| crystal | space group | case | method | result |
|---|---|---|---|---|
| RaSrBr4 | R-3m | - | ML-r2SCAN+rVV10 | hole mass 1.70 m_e |
| ZnAcTi(NbO4)3 | R3c, no. 161 | - | ML-r2SCAN+U | hole mass 3.5 m_e |
| calcium magnesium copper oxide CaMgCuO3 | Cmcm, no. 63 | - | ML-DFT-r2SCAN | hole mass 2.00 m_e |
| TaV3Br3NO16 | I41/a, no. 88 | - | ML-DFT-r2SCAN | hole mass 7.7 m_e |
| CsCuCeS3 | P21/m | - | ML-r2SCAN+rVV10 | hole mass 3.5 m_e |
| Cs6OS2 | P21/c, no. 14 | - | ML-r2SCAN+rVV10 | hole mass 7.2 m_e |
| Hf3WN6 | Ibca | - | ML-DFT-r2SCAN | hole mass 0.96 m_e |
| RuAl2Te4 | P1 | - | ML-r2SCAN+rVV10 | hole mass 1.33 m_e |
| Rb2GeW3O12 | P4332, no. 212 | - | ML-DFT-r2SCAN | hole mass 4.5 m_e |
| BaRaTe2Mo4O18 | P21, no. 4 | - | ML-r2SCAN, averaged at 300 K, over all directions | mean hole mass 7.9 mₑ |
| calcium lanthanum titanium oxide CaLa3Ti4O12 | Pm, no. 6 | - | ML-r2SCAN+U | hole mass 3.6 m_e |
| C12H15BN2 | P21/m, no. 11 | - | ML-r2SCAN+rVV10 | hole mass 5.8 m_e |
| lithium magnesium scandium sulfide LiMg6ScS8 | P4/mmm, no. 123 | - | ML-DFT-r2SCAN | hole mass 0.94 m_e |
| potassium aluminate | P41212, no. 92 | - | ML-DFT-r2SCAN | hole mass 2.79 m_e |
| cesium indium gallium fluoride Cs2InGaF6 | R-3m, no. 166 | - | ML-r2SCAN+rVV10 | hole mass 2.92 m_e |
| C14H7N4O12Na | P-1 | - | ML-r2SCAN+rVV10 | hole mass 11.8 m_e |
| NaMgAsO4 | Pnma, no. 62 | - | ML-DFT-r2SCAN | hole mass 3.9 m_e |
| Cs2La6Sc2GeO15 | P1, no. 1 | - | ML-DFT-r2SCAN | hole mass 6.4 m_e |
| europium aluminum fluoride EuAlF6 | Fm-3m, no. 225 | - | ML-DFT-r2SCAN | hole mass 11.3 m_e |
| Fr5TlF6 | P-1 | - | ML-DFT-r2SCAN | hole mass 3.5 m_e |
| Cs3Fe2AuAl2H12 | P-1, no. 2 | - | ML-r2SCAN+rVV10 | hole mass 15.0 m_e |
| C8H6ClNO | P-1, no. 2 | - | ML-r2SCAN+rVV10 | hole mass 6.8 m_e |
| lithium disilicate | Imm2, no. 44 | - | ML-DFT-r2SCAN | hole mass 4.2 m_e |
| CrVF6 | C2/m | - | ML-r2SCAN+U | hole mass 10.7 m_e |
| AlC8O4F4·4H2O | P-1 | - | ML-r2SCAN+U+rVV10 | hole mass 10.7 m_e |
| Al2Zn3CdAg2S8 | I-4, no. 82 | carriers: holes | ML-HSE06 with spin-orbit coupling where it matters, averaged at 300 K | mean hole mass in HSE06 1.53 mₑ |
| MgBe4VI6F6 | P-1 | - | ML-r2SCAN+U+rVV10 | hole mass 13.8 m_e |
| dwornikite (NiSO4·H2O) | - | - | ML-r2SCAN+U | hole mass 4.8 m_e |
| hafnium pyroarsenate | P-1, no. 2 | - | ML-DFT-r2SCAN | hole mass 8.8 m_e |
| rubidium terbium sulfide RbTbS2 | Pnn2, no. 34 | - | ML-r2SCAN+rVV10 | hole mass 0.97 m_e |
| Sr23Ca9Hf3ZrO40 | P-1, no. 2 | - | ML-DFT-r2SCAN | hole mass 4.4 m_e |
| Mg2PSe | Cm | - | ML-DFT-r2SCAN | hole mass 0.91 m_e |